Q: What does ML-r²SCAN give for Ca dissolved in Pt at 750 K?
A: The free energy of grain boundary segregation is -0.77 eV.

Q: What does ML-r²SCAN give for Mo dissolved in Ru at 450 K?
A: The free energy of grain boundary segregation is -0.16 eV.

Task: estimate the ML-r²SCAN result for Hg dissolved in Co at 550 K.
Answer: free energy of grain boundary segregation -0.72 eV

Q: What does ML-r²SCAN give for Y dissolved in Pt at 400 K?
A: The free energy of grain boundary segregation is -0.78 eV.

Task: estimate the ML-r²SCAN result for B dissolved in Ni at 750 K.
Answer: free energy of grain boundary segregation -1.60 eV

Task: estimate the ML-r²SCAN result for Sc dissolved in Ru at 550 K.
Answer: free energy of grain boundary segregation -0.57 eV

Q: What does ML-r²SCAN give for O dissolved in Al at 700 K?
A: The free energy of grain boundary segregation is -0.31 eV.

Task: estimate the ML-r²SCAN result for Br dissolved in Au at 550 K.
Answer: free energy of grain boundary segregation -0.57 eV

Q: What does ML-r²SCAN give for Mn in Cu at 500 K?
A: The free energy of grain boundary segregation is -0.24 eV.

Task: estimate the ML-r²SCAN result for O dissolved in Pd at 600 K.
Answer: free energy of grain boundary segregation -0.55 eV

Q: What does ML-r²SCAN give for N dissolved in Cu at 400 K?
A: The free energy of grain boundary segregation is -0.68 eV.

Task: estimate the ML-r²SCAN result for As dissolved in Rh at 600 K.
Answer: free energy of grain boundary segregation -0.87 eV

Task: estimate the ML-r²SCAN result for Ni dissolved in Ir at 450 K.
Answer: free energy of grain boundary segregation -0.23 eV

Task: estimate the ML-r²SCAN result for In in Ta at 550 K.
Answer: free energy of grain boundary segregation -0.36 eV

Task: estimate the ML-r²SCAN result for Li dissolved in Ag at 650 K.
Answer: free energy of grain boundary segregation -0.09 eV

Task: estimate the ML-r²SCAN result for Cd dissolved in Au at 600 K.
Answer: free energy of grain boundary segregation -0.23 eV

Q: What does ML-r²SCAN give for I in Al at 550 K?
A: The free energy of grain boundary segregation is -1.79 eV.

Task: estimate the ML-r²SCAN result for Re in Ti at 500 K.
Answer: free energy of grain boundary segregation -0.44 eV

Q: What does ML-r²SCAN give for O dissolved in Ir at 650 K?
A: The free energy of grain boundary segregation is -1.39 eV.

Task: estimate the ML-r²SCAN result for V dissolved in Al at 450 K.
Answer: free energy of grain boundary segregation -0.23 eV

Task: estimate the ML-r²SCAN result for Ta dissolved in Ni at 400 K.
Answer: free energy of grain boundary segregation -0.52 eV

Q: What does ML-r²SCAN give for Y dissolved in Pt at 700 K?
A: The free energy of grain boundary segregation is -0.70 eV.

Task: estimate the ML-r²SCAN result for In in Ti at 750 K.
Answer: free energy of grain boundary segregation -0.23 eV

Task: estimate the ML-r²SCAN result for Mn in Ag at 500 K.
Answer: free energy of grain boundary segregation -0.01 eV